Values estimated by a neural network for real and hypothetical materials

Calculations on the (001) facet of triclinic Rb2Na2SiO4 (space group #2) with ML-DFT (r2SCAN) yield a VBM depth below vacuum of 2.8 eV.
Calculations on the (10-2) surface of SrGa(HAsO4)(AsO4)·2H2O (space group P21) with ML-r2SCAN+rVV10 yield a VBM depth below vacuum of 7.1 eV.
With ML-r2SCAN+rVV10, we obtain for the (100) facet of monoclinic Cu2CdSiTe2Se2 (space group #5) a VBM depth below vacuum of 4.8 eV.
With ML-DFT (r2SCAN), we obtain for the (501) facet of orthorhombic Be5Ge2Si3N10 (space group #21) a VBM depth below vacuum of 6.0 eV.
Calculations on the (101) facet of monoclinic LiBaBTe3 (space group #14) with ML-DFT (r2SCAN) yield a VBM depth below vacuum of 4.9 eV.
With ML-DFT (r2SCAN), we obtain for the (100) surface of Mg3P2O8 (space group P21/c) a VBM depth below vacuum of 7.2 eV.
With ML-r2SCAN+rVV10, we obtain for the (101) facet of monoclinic Ba2In6Ga2As2Se11 (space group #4) a VBM depth below vacuum of 5.4 eV.
Calculations on the (10-14) facet of phase III KNO3 with ML-DFT (r2SCAN) yield a VBM depth below vacuum of 6.1 eV.
With ML-r2SCAN+rVV10, we obtain for the (101) facet of monoclinic RuBrCl5 (space group #15) a VBM depth below vacuum of 7.1 eV.
With ML-DFT (r2SCAN), we obtain for the (10-1) surface of Li2GeO3 (space group C2/m) a VBM depth below vacuum of 6.4 eV.
With ML-DFT (r2SCAN), we obtain for the (010) surface of K3SbSe2S2 (space group Pnma) a VBM depth below vacuum of 4.5 eV.
With ML-r2SCAN+rVV10, we obtain for the (01-1) facet of triclinic Cs3SbO4 (space group #2) a VBM depth below vacuum of 3.7 eV.
With ML-r2SCAN+U+rVV10, we obtain for the (301) facet of monoclinic Ni(NO3)2·2H2O (space group #14) a VBM depth below vacuum of 7.3 eV.
With ML-DFT (r2SCAN), we obtain for the (001) facet of monoclinic ErAgW2O8 (space group #12) (remark: 4f levels left out) a VBM depth below vacuum of 6.5 eV.
Calculations on the (10-2) facet of monoclinic SrTaAl7O14 (space group #15) with ML-DFT (r2SCAN) yield a VBM depth below vacuum of 6.5 eV.
With ML-DFT (r2SCAN), we obtain for the (021) facet of orthorhombic RbLi2Bi (space group #59) a VBM depth below vacuum of 3.0 eV.
With ML-DFT (r2SCAN), we obtain for the (01-1) surface of Ga2AlAsSe3 (space group P1) a VBM depth below vacuum of 5.8 eV.
Calculations on the (110) facet of triclinic Ag8Al7MoF32 (space group #2) with ML-DFT (r2SCAN) yield a VBM depth below vacuum of 5.4 eV.
With ML-DFT (r2SCAN), we obtain for the (110) facet of tetragonal Cs4TiO4 (space group #137) a VBM depth below vacuum of 2.9 eV.
With ML-r2SCAN+rVV10, we obtain for the (001) facet of tetragonal FrTlBr4 (space group #88) a VBM depth below vacuum of 7.2 eV.
With ML-DFT (r2SCAN), we obtain for the (001) facet of monoclinic AgInMo2O8 (space group #15) a VBM depth below vacuum of 6.7 eV.
With ML-r2SCAN+rVV10, we obtain for the (20-1) surface of Ba2Dy2O2Te3 (space group C2/m) (remark: 4f levels left out) a VBM depth below vacuum of 4.8 eV.
With ML-DFT (r2SCAN), we obtain for the (100) facet of orthorhombic BaLaScZrO6 (space group #26) a VBM depth below vacuum of 5.3 eV.
With ML-DFT (r2SCAN), we obtain for the (100) facet of tetragonal BaMgAsH (space group #129) a VBM depth below vacuum of 3.9 eV.